Calculated results with some random noise added

At the approximate DFT-HSE06 level, In replacing Sn adjacent to In replacing Sn (InSn–InSn) in rutile stannic oxide shows a double acceptor level (2−/−) below Ec of 1.82 eV.
At the approximate DFT-HSE06 level, an oxygen divacancy (VO–VO) in alpha-beryllia (remark: v_O–v_O(-4) may not be converged) shows a transition level (4−/2−) below Ec of 0.71 eV.